Output of a DFT surrogate for known or invented materials (not calculations)

B5AsN4 [P21/c] by ML-r²SCAN+rVV10 => estimated E_gap 1.41 eV
interface of β-AlIn₀.₅Ga₀.₅O₃ with β-(Al₀.₇₅Ga₀.₂₅)₂O₃, pseudomorphic on β-In₀.₂₅Ga₁.₇₅O₃(001) by an ML model of a dielectric-dependent hybrid + spin-orbit coupling (remark: this method failed a lab check) => valence band offset ΔEv (positive if lower in the second layer) 0.26 eV
amorphous Co39P39Ta22 by ML-r²SCAN (remark: a learned potential made the glass) => formation energy per atom (E_form) -0.44 eV atom⁻¹
Zn0.375Cd0.625Se/CdS0.8125Se0.1875 on GaAs(001) by ML-HSE06 + spin-orbit coupling (remark: this method failed a lab check) => conduction band offset ΔEc (positive if lower in the first layer) -0.20 eV
interface of In₀.₄₃₇₅Al₀.₂₅Ga₀.₃₁₂₅As₀.₆₂₅P₀.₃₇₅ with In₀.₆₂₅Al₀.₃₇₅As₀.₅P₀.₅, pseudomorphic on InP(001) by ML-HSE06 + spin-orbit coupling (remark: this method failed a lab check) => conduction band offset ΔEc (positive if lower in the first layer) 0.14 eV
amorphous Si56Sr30Ta14 oxynitride with 35% N by ML-r²SCAN (remark: a learned potential made the glass) => formation energy per atom (ΔEf) -2.36 eV atom⁻¹
amorphous Al–La–Ta–O (25.7 at.% Al, 10.5 at.% La, 2.7 at.% Ta and 61.1 at.% O) by an ML model of a learned potential => ρ 4.53 g/cm3
triclinic Mo₁₁K₂₄O₄₅ [P1] by ML-HSE06 => ε(0) 7.3
monoclinic AuAg₆Pt₂ [C2/m] by ML-r²SCAN => ΔEf -0.03 eV atom⁻¹
hexagonal zirconium [P6₃/mmc], Co at infinite dilution by ML-r²SCAN => solution energy relative to the elemental solute 1.00 eV
chalcopyrite CuBS₂, point defect Br_S, in the growth that favours it most by ML-r²SCAN with HSE06 band edges (remark: further charges may be stable) => formation energy ΔEf with the Fermi level at the center of the bandgap 2.50 eV
(101) orthorhombic OWC₂ surface [Pnma] by ML-r²SCAN => γ_surf 1.22 J m-2
cubic Co₄TiCa [F4̄3m] by ML-r²SCAN => bulk modulus K 123 GPa
HfTi3N2 [C2/m], (001) surface by ML-r²SCAN => γ_surf 2.38 J m-2
tetragonal Pt₄Ir₂CuCoMn₃ [P4/mmm] by ML-r²SCAN => bare plasma frequency ωpl 4.24 eV
cubic cesium sodium yttrium fluoride [Fm3̄m] by ML-r²SCAN+rVV10 => conduction-band effective mass 0.49 m_e
LaSn₃–F-terminated diamond(110) interface by ML-r²SCAN with HSE06 band edges (remark: this method failed a lab check) => n-type SBH 0.68 eV
AlPt on amorphous SiO2 by ML-r²SCAN (remark: a learned potential made the glass; this method failed a lab check) => effective metal work function 4.18 eV
interface of GaAsSb (Sb content 12.5%) with HgZnS (Hg content 37.5%), pseudomorphic on Ge(110) by ML-HSE06 + spin-orbit coupling (remark: this method failed a lab check) => valence band offset ΔEv (positive if lower in the second layer) 1.28 eV
amorphous SiSbTeSe (atomic ratio Si:Sb:Te:Se = 3:9:45:43) by ML-r²SCAN+D3 (remark: a learned potential made the glass) => estimated energy gap excluding band tails 1.02 eV
Rh(111) on a Co2Si-type Ni₂Si(100) substrate by ML-r²SCAN+rVV10 (remark: this method failed a lab check) => interfacial work of separation 4.24 J m-2
monoclinic AgCuLa [C2/m] by ML-GGA-PBEsol => estimated E_gap 0.00 eV
TiNi2Ga on CdS(0001) by ML-r²SCAN => energy per unit interface area -0.17 J m-2
ScInMo2O8 [P-3m1], (0001) surface, from the bulk band edges by ML-r²SCAN+U => ionisation energy 7.10 eV
Sr3P14 [P21/c], Sn on P's site by ML-r²SCAN with HSE06 band edges (remark: further charges may be stable) => E(0/-1) - E_VBM 0.75 eV
Ba8IrAg2 [C2/m] by ML-HSE06 => estimated E_gap 0.00 eV
(110) tetragonal BeGeTeO₆ surface [P4₂nm] by an ML model of the study of adsorption in HSE06 (starting from r²SCAN+rVV10's structures) => DFT-HSE06 adsorption energy of atomic oxygen 3.06 eV
orthorhombic Sr₃As₄ [Fdd2], point defect Te_As by ML-HSE06 (remark: further charges may be stable) => E(+1/0) - E_VBM 0.58 eV
monoclinic HfZrO₄(001) [ferroelectric hafnia (100)] with a TiSb₂(101) overlayer by ML-r²SCAN+rVV10 (remark: this method failed a lab check) => interfacial work of separation 1.19 J m-2
MgMoO₄(110)/HfS₂(0001) stack by ML-r²SCAN+rVV10 with HSE06 band edges => valence band offset ΔEv (positive if lower in the substrate) -0.96 eV
monoclinic Pt₂AgSe₃S [P2/m] by ML-r²SCAN+rVV10 => ΔEf -0.32 eV atom⁻¹
rhombohedral PtLa₈Se₄S₃ [R3̄m] by ML-r²SCAN+rVV10 => ΔEf -2.21 eV atom⁻¹